Estimates, from a fitted model

Columns: ML-estimated volume per atom [Å³/atom]; ML-estimated modulus of elasticity [GPa]; ML-estimated bulk modulus [GPa]; ML-estimated melting point [K]
cubic YbSiAu₂ (Fm3̄m) 18.49 87 110 1371
Sr₃V₅NO₁₄ 13.55 94 69 1545
CdReF₆ 13.99 44.0 39 838
SrMgCr₂O₈ 13.96 78 63 1299
Hf₀.₃Sc₀.₇SiAu 17.18 185 140 1782
Hf₃Cd₃AgI₂₀ 38.8 19.3 15 780
Ba0.35Cd0.65TiO3 12.01 183 140 1706
BiSCl0.97I0.03 25.6 36.5 30 811
Na7EuTe2As2S8 25.0 26.8 25 886
FeHC₅S₄ 18.23 21.0 14 674
H8PSb 13.71 13.7 7.5 247
Be₅Cu 8.61 267 120 1626
triclinic KHSeO₄ (P1) 14.87 29.1 22 624
K₄SnS₄ 30.4 21.3 20 1028
K2Sb2S7 27.2 24.8 17 704
LiIn3AgSe3I5 33.5 23.2 20 801